# Neural-network predictions for possibly hypothetical materials (not first-principles results)

When the zirconium carbide (001) (rock salt type)/palladium(001) interface is calculated with ML-r2SCAN+rVV10 (remark: this method failed a lab check), the work of separation (WoS) is 3.3 J m-2.